ML-HSE06 gives a (001) slab of monoclinic Ni2Si3O8 (space group C2/m) (from the bulk band edges) a VBM depth below vacuum of 7.78 eV.
ML-r2SCAN gives a neutral La vacancy in monoclinic LaPt4P6 (space group C2/c) (lanthanum chemical potential at its upper limit) a formation energy E_f of 5.22 eV.
ML-r²SCAN+rVV10 gives WSSe monolayer (Se side down) in contact with TiS2 a Wad (unrelaxed) of 0.30 J/m².
ML-r²SCAN+U predicts that triclinic SrNiTi(TaO4)3 (space group P-1) has a bulk modulus B of 152 GPa.
ML-r²SCAN+D3 predicts that amorphous Ge7Se4Te89 (remark: a learned potential made the glass) has an estimated Eg excluding tail states of 0.88 eV.
ML-r²SCAN+rVV10 gives InSe monolayer in contact with Ru(10-10) a Wad (unrelaxed) of 3.72 J/m².
an ML model of a dielectric-dependent hybrid+SOC gives the Ba0.5Pb0.5Hf0.75Ti0.25O3/La0.5Bi0.5Al0.25Sc0.75O3 heterojunction, coherently strained to (001)-oriented GdScO3 (remark: this method failed a lab check) a barrier height for holes going from the first layer to the second layer of -0.18 eV.
an ML model of a dielectric-dependent hybrid+SOC gives the LaAlO3/SrGeO3 heterojunction, coherently strained to (001)-oriented PrScO3 (remark: this method failed a lab check) a barrier height for electrons going from the first layer to the second layer of -2.96 eV.